# ML estimates (not simulated directly)

ML-r2SCAN + SOC run on HoBr₂F (Cmcm) finished: conduction spin splitting = 0 meV
ML-DFT-HSE06 run on Cs₆U₂Mo₄O₂₁ (P1̄) finished: estimated least direct gap with spin-orbit coupling = 3.9 eV